Surrogate-model predictions

the MoSi-terminated Mo3Si (001) (A15 type)/Ir (111) interface was studied in ML-r2SCAN+rVV10 (remark: this method has passed no lab check, and failed one on pairs that react), where its work of separation equals 4.83 J/m².

Within ML-r2SCAN+rVV10, F-43m AlP(100) on P4/nmm BiOBr(001) is found to have a work of separation of 0.48 J/m².

Within ML-r2SCAN+rVV10, Fm-3m Pt(110) on I41/amd TiO2(112) (remark: this method failed a lab check: work of separation) is found to have a work of separation of 1.22 J/m².

cubic AuZn (111) on top of cubic Ni3Si (111) was studied in ML-r2SCAN+rVV10, where its work of separation equals 2.93 J/m².

Within ML-r2SCAN+rVV10, Fm-3m Co2MnSi(110) on P4/mmm FePt(101) is found to have a work of separation of 3.96 J/m².

the YSi (010) (CrB type)/CuPd (110) interface was studied in ML-r2SCAN+rVV10 (remark: this method has passed no lab check, and failed one on pairs that react), where its work of separation equals 3.16 J/m².

the YB2 (10−11) (aluminium diboride type)/Rh (111) interface was studied in ML-r2SCAN+rVV10 (remark: this method has passed no lab check, and failed one on pairs that react), where its work of separation equals 4.25 J/m².

cubic YZn (110) on top of orthorhombic Si2N2O (100) was studied in ML-r2SCAN+rVV10 (remark: this method failed a lab check: work of separation), where its work of separation equals 3.32 J/m².